Estimated by a model fitted to DFT

ML-estimated r²SCAN+rVV10 run on bcc Nb (100) on hexagonal MgB2 (10-10) finished: work of separation = 6.43 J/m²
ML-estimated r²SCAN+rVV10 run on orthorhombic PbO (100) on half-Heusler ZrCoBi (110) finished: work of separation = 0.54 J/m²
ML-estimated r²SCAN+rVV10 run on Pm-3m Ti3AlN(100) on P63/mmc AlTi4N3(0001) finished: work of separation = 3.79 J/m²
ML-estimated r²SCAN+rVV10 run on C15 LuIr2 (110) on cubic NaBr (110) (remark: this method failed a lab check: work of separation) finished: work of separation = 0.85 J/m²
ML-estimated r²SCAN+rVV10 run on bcc Ta (110) on orthorhombic PdGe (111) finished: work of separation = 4.11 J/m²
ML-estimated r²SCAN+rVV10 run on orthorhombic FeB (001) on B2 TiRe (100) finished: work of separation = 4.58 J/m²
ML-estimated r²SCAN+rVV10 run on Zn (0001) coating on TaSi2 (0001) (remark: this method has passed no lab check, and failed one on pairs that react) finished: work of separation = 2.19 J/m²
ML-estimated r²SCAN+rVV10 run on rutile IrO2 (100) on orthorhombic Cu2SnTe3 (010) finished: work of separation = 1.31 J/m²
ML-estimated r²SCAN+rVV10 run on hexagonal ZrNi3 (10-10) on hexagonal Co (10-11) finished: work of separation = 4.49 J/m²
ML-estimated r²SCAN+rVV10 run on Im-3m Fe(111) on P-3m1 Ge2As2Te5(0001) (remark: this method failed a lab check: work of separation) finished: work of separation = 2.28 J/m²
ML-estimated r²SCAN+rVV10 run on α-Pt2Si (112) on tetragonal Mn2Au (001) finished: work of separation = 3.27 J/m²
ML-estimated r²SCAN+rVV10 run on fcc Pd (110) on CsCl-type NdCd (100) finished: work of separation = 4.67 J/m²